MoNbGaO7 (#2); ML-hybrid DFT (HSE06); estimated band gap 4.00 eV
TlCuHfS3 (Pnma); ML-hybrid DFT (HSE06); estimated band gap 1.59 eV
In11TlSi12Se36 (#150); ML-HSE06+D3; estimated band gap 1.53 eV
SnAc2At2 (#166); ML-hybrid DFT (HSE06); estimated band gap 0.72 eV
BeAlPTe (Pca21); an ML model of an optimally tuned hybrid with spin-orbit coupling; estimated band gap 2.67 eV
PtAu2SiTe4 (I-42m); ML-hybrid DFT (HSE06); estimated band gap 0.00 eV
Zn3SO2 (#156); ML-hybrid DFT (HSE06); estimated band gap 2.01 eV
In3PtK3O8 (#166); ML-DD-RSH-CAM; estimated band gap 5.04 eV
BeY2Se4 (#74); ML-DD-r2SCANH with spin-orbit coupling; estimated band gap 1.88 eV
ErK3Cl6 (#14); ML-hybrid DFT (HSE06) (remark: 4f levels left out); estimated band gap 6.93 eV
Sn2PO4I (#14); an ML model of an optimally tuned hybrid with spin-orbit coupling; estimated band gap 3.93 eV
Fe4V2BaNa2O14 (#46); ML-hybrid DFT (HSE06); estimated band gap 1.74 eV